Approximate values from a learned model for known or invented materials (not calculations).

- a-As40Si35S25: ML-r²SCAN+rVV10 (remark: a learned potential made the glass) Young's modulus 37 GPa
- a-Te66Si17Sb12Se5: ML-r²SCAN+rVV10 (remark: a learned potential made the glass) Young's modulus 17 GPa
- amorphous Al55Hf24Si21 oxynitride with 20% N: ML-r²SCAN+rVV10 (remark: a learned potential made the glass) Young's modulus 151 GPa
- a-ZrOxNy (N/(N+O) = 0.65): ML-r²SCAN+rVV10 (remark: a learned potential made the glass) Young's modulus 153 GPa
- a-Al2O3-HfO2-SiO2 (31.5 mol% HfO2 and 11 mol% SiO2, balance Al2O3): ML-r²SCAN+rVV10 (remark: a learned potential made the glass) Young's modulus 150 GPa
- a-Se77Ca23: ML-r²SCAN+rVV10 (remark: a learned potential made the glass) Young's modulus 21 GPa
- a-B49N38C13 (2.266 g/cm3): ML-r²SCAN+rVV10 (remark: a learned potential made the glass) Young's modulus 215 GPa
- amorphous Sn71Zn12Ga10Si7 oxide: ML-r²SCAN+rVV10 (remark: a learned potential made the glass) Young's modulus 121 GPa
- amorphous P73Sc27 oxynitride with 41% N: ML-r²SCAN+rVV10 (remark: a learned potential made the glass) Young's modulus 111 GPa
- amorphous Si56Ga37Y7 oxide: ML-r²SCAN+rVV10 (remark: a learned potential made the glass) Young's modulus 71 GPa
- a-ZrO2-Ta2O5-BaO (22 mol% Ta2O5 and 13.4 mol% BaO, balance ZrO2): ML-r²SCAN+rVV10 (remark: a learned potential made the glass) Young's modulus 104 GPa
- amorphous Hf83Si17 oxynitride with 22% N: ML-r²SCAN+rVV10 (remark: a learned potential made the glass) Young's modulus 148 GPa